Output of a DFT surrogate (not simulated directly):

Task: estimate the ML-r2SCAN result for CaSc2Tc2 [I4/mmm, #139].
Answer: states at Fermi level with spin-orbit coupling 0.74 per eV per atom

Q: What does ML-r2SCAN+rVV10 give for Tl8Ge3BiTe4 [R-3m, #166]?
A: The formation energy with spin-orbit coupling is -0.07 eV/atom.

Task: estimate the ML-r2SCAN+rVV10 shifted to the HSE06 gap result for K3NbTeS3 [P1].
Answer: onset of direct absorption at 1 per μm 2.68 eV

Q: What does ML-r2SCAN give for InWSbO6 [P42nm, #102]?
A: The electronic polarisability is 16.4 Å³ per formula unit.

Task: estimate the ML-r2SCAN+U result for PbAl2O4 [Cm].
Answer: elastic constant (C12) 50 GPa

Q: What does ML-r2SCAN give for Hf3Zr2NbN6 [I4/m]?
A: The elastic constant (C13) is 161 GPa.

Task: estimate the ML-r2SCAN result for PdAu2Pb2 [C2/c, #15].
Answer: daylight through a 10 nm film 21.6 %

Q: What does ML-DD-RSH-CAM give for interstitial Ge in GeZrO4 [P21] (remark: further charges may be stable)?
A: The transition level below conduction band (+1/0) is 2.29 eV.

Q: What does ML-HSE06 give for V2OsPdSb2 [I-42d, #122]?
A: The predicted least direct gap with spin-orbit coupling is 1.19 eV.

Task: estimate the ML-r2SCAN result for La8SnGe5 [I-4, #82].
Answer: Poisson ratio 0.259

Q: What does ML-r2SCAN give for La5MgSc5Rh [C2, #5]?
A: The mean interband ε2 from 800 to 2500 nm is 50.7.

Task: estimate the ML-r2SCAN result for LaPd2Au5 [Immm, #71].
Answer: lowest plasmon 10.2 eV

Task: estimate the ML-r2SCAN+rVV10 result for BaGeHfS4(001) surface [P21/m, #11].
Answer: predicted gap at face 1.27 eV

Task: estimate the ML-r2SCAN result for HfNi2Ge2 [Cmcm, #63].
Answer: interband ε2 (0.5 eV) 54

Task: estimate the ML-r2SCAN result for Ca2NiRh5 [P1, #1].
Answer: Poisson ratio 0.328

Q: What does ML-r2SCAN give for IrAu [C2/m, #12]?
A: The Poisson ratio is 0.376.